Estimates, from a fitted model

ML-estimated band-gap energy [eV]
Fe2 Mn2 S7: 1.1
K1 O6 Sc1 Te2: 4.1
Fe6 K4 Se9 Sn1: 0.62
DySrTe3Tl: 1.5
Li1.92Ag0.08S: 3.8
Tb(InO2)3: 3.2
Al0.94Ga0.06As0.56Sb0.44: 1.6
GdAgS1.92Se0.08: 2.2